* FeNi3 (110) on an Ag3Sn (001) substrate: ML-r²SCAN+rVV10 shortest interfacial contact distance 2.56 Å
* R-3m YOF(0001) on I4/mmm Ba2ZrS4(001): ML-r²SCAN+rVV10 shortest interfacial contact distance 2.71 Å
* Ni2In3 (01-11) on a TiGa3 (001) substrate: ML-r²SCAN+rVV10 shortest interfacial contact distance 2.46 Å
* R-3m TlBiTe2(0001) on Fm-3m SrF2(111): ML-r²SCAN+rVV10 shortest interfacial contact distance 3.03 Å
* I4/m Nb21S8(110) on Im-3m W(100): ML-r²SCAN+rVV10 shortest interfacial contact distance 2.52 Å
* Mg (0001) on a TiO (001) substrate: ML-r²SCAN+rVV10 shortest interfacial contact distance 2.15 Å
* CdZnTe2 (112) [zincblende (110)] on a HfN (100) substrate: ML-r²SCAN+rVV10 shortest interfacial contact distance 2.77 Å
* HfGeTe4 (010) on a BiNbO4 (010) substrate: ML-r²SCAN+rVV10 shortest interfacial contact distance 3.17 Å
* P-3m1 Hf2N2S(01-11) on C2/m Ga2O3(100): ML-r²SCAN+rVV10 shortest interfacial contact distance 2.00 Å
* I4/mmm WSi2(101) on Fm-3m PbTe(100), fit 2: ML-r²SCAN+rVV10 shortest interfacial contact distance 2.58 Å
* AgInS2 (110) on a Pt2Ge3 (001) substrate, fit 2: ML-r²SCAN+rVV10 shortest interfacial contact distance 2.33 Å
* NiS (11-20) on a Pt2Si (100) substrate, fit 3: ML-r²SCAN+rVV10 shortest interfacial contact distance 2.24 Å
* NiO (100) on a HfSiO4 (100) substrate: ML-r²SCAN+rVV10 shortest interfacial contact distance 2.02 Å
* Sm2O2S (0001) on an AlAs (110) substrate: ML-r²SCAN+rVV10 shortest interfacial contact distance 1.80 Å
* tetragonal BaTiO3 (100) on a Zr2N2S (0001) substrate: ML-r²SCAN+rVV10 shortest interfacial contact distance 1.98 Å
* Ni3C (01-12) on a Cu3Au (111) substrate: ML-r²SCAN+rVV10 shortest interfacial contact distance 2.30 Å
* Ni (110) on a triclinic HfZrO4 (101) [baddeleyite (-101)] substrate, fit 3: ML-r²SCAN+rVV10 shortest interfacial contact distance 1.89 Å
* TaSi2 (0001) on a PtTe2 (0001) substrate: ML-r²SCAN+rVV10 shortest interfacial contact distance 2.66 Å
* TlErS2 (0001) on an AlSb (100) substrate: ML-r²SCAN+rVV10 shortest interfacial contact distance 2.80 Å
* hexagonal Si3N4 (10-10) on a rhombohedral LaAlO3 (10-14) substrate: ML-r²SCAN+rVV10 shortest interfacial contact distance 1.63 Å
* PtGe2 (101) on a Ca (111) substrate, fit 2: ML-r²SCAN+rVV10 shortest interfacial contact distance 2.79 Å
* TaON (100) on a Xe (111) substrate: ML-r²SCAN+rVV10 shortest interfacial contact distance 3.46 Å
* LaZn5 (0001) on a Nb3Te4 (10-10) substrate: ML-r²SCAN+rVV10 shortest interfacial contact distance 2.65 Å
* NbBO4 (110) on a Cu (100) substrate: ML-r²SCAN+rVV10 shortest interfacial contact distance 1.94 Å
* HgCdTe2 (112) [zincblende (110)] on a Ge (111) substrate, fit 4: ML-r²SCAN+rVV10 shortest interfacial contact distance 2.56 Å
* LaPd3 (110) on a LaRh2 (111) substrate: ML-r²SCAN+rVV10 shortest interfacial contact distance 2.61 Å
* Fm-3m LaSe(100) on P3221 SiO2(01-11): ML-r²SCAN+rVV10 shortest interfacial contact distance 2.27 Å
* Fm-3m Ag(110) on P-3m1 Sm2O2Se(01-11): ML-r²SCAN+rVV10 shortest interfacial contact distance 2.35 Å
* NaBr (100) on an InGaP2 (100) [zincblende (110)] substrate, fit 3: ML-r²SCAN+rVV10 shortest interfacial contact distance 2.85 Å
* rhombohedral Ga2O3 (0001) on an AlN (10-10) substrate: ML-r²SCAN+rVV10 shortest interfacial contact distance 1.86 Å
* LiCoO2 (0001) on a BeO (10-10) substrate: ML-r²SCAN+rVV10 shortest interfacial contact distance 1.92 Å
* P-3m1 ZrS2(0001) on R-3c LaAlO3(10-14): ML-r²SCAN+rVV10 shortest interfacial contact distance 2.76 Å